| Compound | Symmetry | Method | Formation energy [eV atom⁻¹] |
|---|---|---|---|
| SrInGe6 | P4/mmm | ML-r²SCAN | -0.04 |
| MnSc₂SnO₆ | R3, No. 146 | ML-r²SCAN+U | -2.94 |